{"formula": "K2PdO2", "sg": "Immm", "xc": "ML-hybrid DFT (HSE06)", "optical permittivity ε_opt": 3.7}
{"formula": "Li3Ca4Pa2N7", "sg": "C2/c", "xc": "ML-hybrid DFT (HSE06)", "estimated band-gap energy [eV]": 2.7}
{"formula": "Ca2PtAg", "sg": "Fm-3m", "xc": "ML-DFT (PBEsol)", "bulk modulus B [GPa]": 62}
{"formula": "Mg2Zn3TeS4", "sg": "C2/c", "xc": "ML-HSEsol", "ε_s": 8}
{"formula": "Cu(111)/β-silicon nitride-structured Si3N4(0001)", "xc": "ML-r2SCAN+rVV10", "remark": "this method failed a lab check", "W_sep [J/m^2]": 1.7}
{"formula": "Y6CdSnTe5Se3", "sg": "I2_12_12_1", "case": "temperature: 300", "xc": "ML-r2SCAN+rVV10", "average LTC at room temperature excluding isotope scattering, from r2SCAN Boltzmann transport calculations [W/m·K]": 2.4}
{"formula": "PaHI6", "sg": "P-1", "xc": "ML-hybrid DFT (HSE06)", "estimated band-gap energy [eV]": 2.3}
{"formula": "largely disordered NiPb deposited on Al2O3", "xc": "ML-DFT (r2SCAN)", "remark": "a learned potential made the glass; this method failed a lab check", "effective work function (EWF) [eV]": 4.1}
{"formula": "Mo4VN3Ge2", "sg": "P-3m1", "case": "(10-16) surface", "xc": "ML-DFT (PBEsol)", "specific surface energy [J/m^2]": 1.9}
{"formula": "SrAg2GeS4", "sg": "I222", "xc": "ML-r2SCAN, averaged at 300 K, over all directions", "average effective mass of holes [m₀]": 0.4}
{"formula": "Fm-3m BaF2(111)/R-3m RbLuS2(0001) junction, fit 3", "xc": "ML-r2SCAN+rVV10", "remark": "this method failed a lab check", "W_sep [J/m^2]": 0.2}
{"formula": "Fr2AgBiCl6", "sg": "Fm-3m", "xc": "ML-r2SCAN+rVV10", "hole mass [m₀]": 0.5}